Calculated results with some random noise added

We ran approximate HSE06 on a nearest-neighbor pair of silicon in place of one zirconium atom and scandium in place of one zirconium atom in monoclinic ZrO2 (space group P21/c) (remark: some electrons of Sc_Zr–Si_Zr(-2) may be the host's own) and found that its CBM-referenced depth of ε(-1/-2) is 0.46 eV.